These calculated values have been blurred a little, so none is exact

crystal & symmetry & system & functional & remark & result \\
\hline
SiC & - & B substituting Si and migrating via a Si vacancy carrying total charge 0, 4H, unpaired electrons: 1 & approximate r2SCAN & - & long-range migration barrier (within the (0 0 1) plane) 6.54 eV \\
wurtzite AlN & - & nearest-neighbor pair of zirconium at an aluminum site and sulfur in place of one nitrogen atom & approximate HSE06 & - & ε(0/-1) referenced to the valence band edge 5.33 eV \\
2H-MoS2 & P63/mmc & N on S's site next to O on S's site & approximate HSE06 & N_S–O_S(0) has its parts in two layers & binding energy for all-neutral constituents -0.08 eV \\
rutile SnO2 & - & first-neighbour pair formed by In occupying one Sn site and the Zn_Sn substitutional defect & approximate HSE06 & the host may rearrange around In_Sn–Zn_Sn(0); the host may rearrange around In_Sn–Zn_Sn(-1) & ε(0/-1) referenced to the valence band edge 0.92 eV \\
ferroelectric orthorhombic HfO2 & - & V_Hf defect as a nearest neighbour of one H atom in an interstitial position & approximate HSE06 & the host may rearrange around v_Hf–H_i(+2); a lower state of v_Hf–H_i(+2) may be missing; v_Hf(0) can rearrange into a lower defect; the host may rearrange around v_Hf(0); v_Hf can rearrange into a lower defect & complex binding energy for total charge +2 1.68 eV \\
litharge-type SnO & - & nearest-neighbor pair of In replacing a Sn atom and In at a Sn site & approximate HSE06 & - & binding energy (Fermi level at the conduction band's bottom) -0.2 eV \\
diamond & - & B_C substitution next to Ge substituting for C & approximate HSE06 & - & defect-pair binding energy for B_C(-1) + Ge_C(0) + h⁺ → B_C–Ge_C(0) 0.44 eV \\
alpha-Al2O3 & - & nearest-neighbor pair of calcium replacing an aluminum atom and carbon substituting for oxygen & approximate HSE06 & - & binding energy for all-neutral constituents 2.94 eV \\
Hf0.5Zr0.5O2 in hafnia's polar orthorhombic form, with Hf and Zr in alternate (001) planes & - & Al on Zr's site next to Si on Hf's site & approximate HSE06 & - & depth of the 0/-1 level below the CBM 4.32 eV \\
beta-Si3N4 & P63/m & one Si atom in place of a host N atom paired with the V_N defect at nearest-neighbour distance & approximate HSE06 & - & complex binding energy for total charge -2 1.41 eV \\
rutile TiO2 & - & Nb_Ti-V_Ti complex & approximate HSE06 & sensitive to the host's soft mode & energy lowering upon pairing, Nb_Ti(+1) + v_Ti(-4) → Nb_Ti–v_Ti(-3) 0.47 eV \\
rutile GeO2 & - & nearest-neighbour pair of As at a site normally held by Ge and As occupying one Ge site & approximate HSE06 & - & binding energy of the neutral pair 1 eV \\
silicon & - & 1NN complex of the V_Si defect with the Bi-on-Si substitution & approximate HSE06 & - & binding energy (positive if they attract) (between neutral defects) 2.35 eV \\
La2O3 & P-3m1 & migration of interstitial Ga, hexagonal, charge +3 & approximate HSE06 & The lowest form's or the saddle's largest moves, in the smaller cell and then in HSE06, add up to over 0.8 Å, so HSE06's value is less sure & migration enthalpy (within the (0 0 1) plane) 0.55 eV \\
wurtzite GaN & P63mc & Mg on the Ga sublattice immediately neighbouring Li occupying one Ga site & approximate HSE06 & the host may rearrange around Li_Ga–Mg_Ga(0) & energy gain upon Li_Ga(0) + Mg_Ga(0) → Li_Ga–Mg_Ga(0) 0.78 eV \\
bixbyite Y2O3 & - & substitutional F on the O site with the O monovacancy as its nearest neighbour & approximate HSE06 & F_O–v_O(-1) has rearranged away from the named sites & transition level above valence band (0/-1) 5.2 eV \\
germanium & - & P occupying one Ge site directly beside a single N atom replacing Ge & approximate HSE06 & - & binding energy evaluated at mid-gap 0.95 eV \\
CaF2 & Fm-3m & V_Ca-V_Ca pair & approximate HSE06 & the host may rearrange around v_Ca–v_Ca(-2); v_Ca–v_Ca(-3) may not be converged & -2/-3 level, VBM-referenced 3.65 eV \\
crystalline InGaZnO4, with Ga and Zn ordered in rows & - & W occupying one In site directly beside Li on the Zn sublattice & approximate HSE06 & W_In(+3) may not be converged & association energy for Li_Zn(-1) + W_In(+3) → Li_Zn–W_In(+2) 1.32 eV \\
ZnTe & - & diffusing Na interstitials with charge +1, zinc-blende & approximate HSE06 & - & energy barrier for diffusion (excluding formation) (in all three dimensions) 1.18 eV \\
zincblende GaP & F-43m, cubic & vanadium interstitial migration, q = +2, unpaired electrons: 3 & approximate r2SCAN & - & migration barrier in all three dimensions 1.91 eV \\
α-quartz SiO2 & - & As on Si's site next to N on O's site & approximate HSE06 & - & fixed-charge binding energy (q = 0) 2.72 eV \\
β-Ga2O3 & - & Li on the Ga site next to substitutional Li on the Ga sublattice & approximate HSE06 & the host may rearrange around Li_Ga–Li_Ga(+2) & pair binding energy at total charge +2 1.8 eV \\
cubic Sc2O3 & Ia-3 & vacancy of O next to a vacancy of O & approximate HSE06 & - & stabilization energy of the pair in v_O(0) + v_O(0) → v_O–v_O(0) 0.39 eV \\
wurtzite ZnO & - & nearest-neighbour configuration of a single O vacancy and substitutional Li on the Zn site & approximate HSE06 & Li_Zn probably holds its hole too weakly here & pair binding energy at total charge -1 -0.08 eV \\
zircon, ZrSiO4 & - & Al atom occupying a Si site next to a vacancy on the O site & approximate HSE06 & - & ε(+1/0) − E_V 4.15 eV \\
zinc-blende GaAs & F-43m & Be_Ga-Mg_Ga complex & approximate HSE06 & - & binding energy (Fermi level at the conduction band's bottom) -0.38 eV \\
zinc-blende SiGe & - & boron atom occupying a germanium site paired with a tin atom occupying a germanium site, an ordered alloy & approximate HSE06 & B_Ge–Sn_Ge(-1) can rearrange into a lower defect; Sn_Ge(0) can rearrange into a lower defect & binding energy (positive if they attract) (Fermi level at the conduction band's bottom) 0.28 eV \\
wurtzite BeO & - & Ni on interstitial sites with charge 0 & approximate r2SCAN & - & hopping barrier for long-range diffusion (within the (0 0 1) plane) 0.52 eV \\
h-BN & - & B_N substitution & approximate HSE06 & - & -1/-2 level relative to the VBM 4.16 eV \\
2H-WSe2 & - & Cl on Se's site & approximate HSE06 & at or just beyond a band edge in HSE06 & energy of the 0/-1 transition above the valence band top 1.8 eV \\
monoclinic ZrO2 & P21/c & La replacing a Zr atom paired with Si on the Zr site & approximate HSE06 & - & 0/-1 transition level relative to the CBM (downward) 4.31 eV \\